crystal, space group, system, method, remark, result
InGaSb2 (100) [zincblende (110)] grown on Sr2Ta2O7 (010), -, -, ML-r2SCAN+rVV10, this method failed a lab check, work of separation 0.39 J m⁻²
OH2(1 0 0) surface, Pnma, from the bulk band edges, ML-HSE06, -, valence band maximum below the vacuum level 7.77 eV
Ag2CuMnSe6, Immm, -, ML-r2SCAN, -, predicted band gap 0.00 eV
RuAl (110) contact to 1L phosphorene, -, -, ML-r2SCAN+rVV10, -, W_ad (unrelaxed) 3.83 J m⁻²
CoBi2O5, C2/c, -, ML-r2SCAN+U, -, formation energy from the elements -1.16 eV atom⁻¹
ZnHClI2, P2_1/m, -, ML-r2SCAN, -, m_e* 0.58 m₀
double perovskite TiCoPr2O6, -, -, ML-r2SCAN+U, -, formation energy from the elements -3.22 eV atom⁻¹
Ru2CrN, Fm-3m, "N and Cr on each other's sites, charge: 0", ML-r2SCAN, -, antisite pair formation energy (nearby sites) 6.60 eV
TiZnO3, R-3, "Al_{Zn} center, in the growth that favours it most", ML-r2SCAN with HSE06 band edges, further charges may be stable, ΔH_f (E_F = E_VBM + E_g/2) -0.54 eV
In4Ag2PdLa, R-3m, -, ML-r2SCAN, -, predicted band gap 0.00 eV
amorphous 55Ta2O5·25Al2O3·20La2O3, -, -, ML-r2SCAN, a learned potential made the glass, ε(0) 17.0
Pt3Mn, I4/mmm, -, ML-PBEsol, -, electrical resistivity at 300 K 23.1 μΩ·cm
GaLu on amorphous Al2O3 with 2 O/nm² between them, -, -, ML-r2SCAN, a learned potential made the glass, W_sep (unrelaxed) 3.23 J m⁻²
Rb3NaGa4O8, P21, -, ML-r2SCAN, -, "isotropic average of the lattice thermal conductivity tensor at 300 K without isotopic disorder (phonon Boltzmann equation, r2SCAN meta-GGA) 1.33 W m-1 K-1"
FeNaGe2O6 pyroxene, -, -, ML-r2SCAN+U and HSE06, -, clamped-ion dielectric permittivity ε(∞) 3.43
AlErCaS4, P2_12_12_1, -, ML-r2SCAN and r2SCAN+rVV10, -, clamped-ion dielectric permittivity ε(∞) 5.24
Ba4SbN4, C2, -, ML-r2SCAN+rVV10, -, formation energy from the elements -0.71 eV atom⁻¹
ZnSe1−xTex (x = 0.0625)–AlxGa1−xAs (x = 0.125) heterointerface grown on InP(001), -, -, ML-HSE06 + spin-orbit coupling, this method failed a lab check, conduction band offset E_c(Al0.125Ga0.875As) − E_c(ZnSe0.9375Te0.0625) -0.23 eV
HfCO4, I41/amd, "(105) surface, from the bulk band edges", ML-HSE06, -, valence band maximum below the vacuum level 8.98 eV
amorphous Ge5Si36Te59, -, -, ML-r2SCAN+rVV10, a learned potential made the glass, Young's modulus E 20.5 GPa
Sn3NiSb8, R-3, -, ML-r2SCAN+rVV10, -, predicted band gap 0.00 eV
amorphous 87.8ZnO·10.2ZrO2·2Al2O3, -, -, ML-r2SCAN, a learned potential made the glass, ε(0) 13.7
Sn, I4_1/amd, dilute solid solution of palladium, ML-r2SCAN, -, solution energy E_sol (elemental solute reference) -0.49 eV
amorphous 95.3SiO2·4.7Ta2O5, -, -, ML-r2SCAN, a learned potential made the glass, predicted band gap including tail states 4.71 eV
Y2SiO5 (10-1)/PdF4 (100), -, -, ML-r2SCAN+rVV10 with HSE06 band edges, -, valence band offset E_v(Y2SiO5) − E_v(PdF4) 0.91 eV
silver containing dissolved lithium at 450 kelvin, -, -, ML-r2SCAN, -, segregation free energy at grain boundaries (ΔF_seg) -0.09 eV
amorphous Ge36As20Se37S7, -, -, ML-r2SCAN+rVV10, a learned potential made the glass, Young's modulus E 27.7 GPa
Hf5In2N3(0001) surface, R-3m, -, ML-r2SCAN, -, work function φ 4.37 eV
LaSnLiO4(0 0 1) surface, Imma, -, ML-r2SCAN+U, -, surface formation energy 0.81 J m⁻²
crystalline WC/HfSiO4 interface, -, -, ML-r2SCAN, a learned potential made the glass; this method failed a lab check, WF_eff 4.52 eV
Ca3GeSe3S, Pmn2_1, -, ML-r2SCAN and r2SCAN+rVV10, -, ε(0) 28.3
SrSi2In2, P-3m1, -, ML-r2SCAN+rVV10, -, "isotropic average of the lattice thermal conductivity tensor at 300 K without isotopic disorder (phonon Boltzmann equation, r2SCAN meta-GGA) 7.8 W m-1 K-1"